A fitted model's guesses for known or invented materials:

Calculations on the TiC(100)/1L-MoSSe (S side down) junction with ML-r2SCAN+rVV10 with HSE06 band edges (remark: this method failed a lab check) yield an electron barrier height of 0.35 eV.

With ML-r2SCAN+rVV10 with HSE06 band edges, we obtain for the RhTe2/1L-MoSSe (Se side down) junction (remark: this method failed a lab check) an electron barrier height of 1.19 eV.

With ML-r2SCAN+rVV10 with HSE06 band edges, we obtain for monolayer ZrSe3 on TaS2 (remark: this method failed a lab check) an electron barrier height of 1.10 eV.

With ML-r2SCAN+rVV10 with HSE06 band edges, we obtain for the RuO2(110)/1L-WSe2 junction (remark: this method failed a lab check) an electron barrier height of 1.63 eV.

Calculations on the Ti2CCl2/1L-BiOBr junction with ML-r2SCAN+rVV10 with HSE06 band edges (remark: this method failed a lab check) yield an electron barrier height of -0.09 eV.

With ML-r2SCAN+rVV10 with HSE06 band edges, we obtain for monolayer PtSe2 on Pd(100) (remark: this method failed a lab check) an electron barrier height of 1.12 eV.

Calculations on monolayer MoSSe (S side down) on Y(0001) with ML-r2SCAN+rVV10 with HSE06 band edges (remark: this method failed a lab check) yield an electron barrier height of 0.57 eV.

With ML-r2SCAN+rVV10 with HSE06 band edges, we obtain for monolayer arsenene on Zn(0001) (remark: this method failed a lab check) an electron barrier height of 0.64 eV.

Calculations on the In(101)/1L-Bi2Te3 junction with ML-r2SCAN+rVV10 with HSE06 band edges (remark: this method failed a lab check) yield an electron barrier height of -0.78 eV.

With ML-r2SCAN+rVV10 with HSE06 band edges, we obtain for the PdBi2/1L-PdS2 junction (remark: this method failed a lab check) an electron barrier height of 0.40 eV.

Calculations on the Ta2Se/1L-HfSe2 junction with ML-r2SCAN+rVV10 with HSE06 band edges (remark: this method failed a lab check) yield an electron barrier height of 0.18 eV.

Calculations on the Sn(100)/1L-ZrS2 junction with ML-r2SCAN+rVV10 with HSE06 band edges (remark: this method failed a lab check) yield an electron barrier height of 0.32 eV.

Calculations on monolayer Bi2Te3 on Pb(111) with ML-r2SCAN+rVV10 with HSE06 band edges (remark: this method failed a lab check) yield an electron barrier height of -0.76 eV.

Calculations on the NbS2/1L-PtS2 junction with ML-r2SCAN+rVV10 with HSE06 band edges (remark: this method failed a lab check) yield an electron barrier height of 1.78 eV.

With ML-r2SCAN+rVV10 with HSE06 band edges, we obtain for the VS2/1L-h-BN junction (remark: this method failed a lab check) an electron barrier height of 3.99 eV.

With ML-r2SCAN+rVV10 with HSE06 band edges, we obtain for monolayer GeS on Re(0001) (remark: this method failed a lab check) an electron barrier height of 0.96 eV.

With ML-r2SCAN+rVV10 with HSE06 band edges, we obtain for the Pt(110)/1L-PdS2 junction (remark: this method failed a lab check) an electron barrier height of 0.79 eV.

With ML-r2SCAN+rVV10 with HSE06 band edges, we obtain for the NbN(100)/1L-HfSe2 junction (remark: this method failed a lab check) an electron barrier height of 0.15 eV.

Calculations on monolayer SnSe on Hf(10-10) with ML-r2SCAN+rVV10 with HSE06 band edges (remark: this method failed a lab check) yield an electron barrier height of 0.69 eV.

Calculations on monolayer phosphorene on Mo(111) with ML-r2SCAN+rVV10 with HSE06 band edges (remark: this method failed a lab check) yield an electron barrier height of 0.85 eV.

With ML-r2SCAN+rVV10 with HSE06 band edges, we obtain for monolayer h-BN on NiAl(110) (remark: this method failed a lab check) an electron barrier height of 3.43 eV.

Calculations on the Ta2Se/1L-BiOBr junction with ML-r2SCAN+rVV10 with HSE06 band edges (remark: this method failed a lab check) yield an electron barrier height of -0.41 eV.

Calculations on the TiN(100)/1L-HfSe2 junction with ML-r2SCAN+rVV10 with HSE06 band edges (remark: this method failed a lab check) yield an electron barrier height of 0.14 eV.

Calculations on the ZrSiS/1L-ZrS3 junction with ML-r2SCAN+rVV10 with HSE06 band edges (remark: this method failed a lab check) yield an electron barrier height of 0.24 eV.